ML estimates for materials that may not exist (not first-principles results).

Task: estimate the ML model of a learned potential result for amorphous Ga13As14Te73.
Answer: density (d) 5.46 g/cm3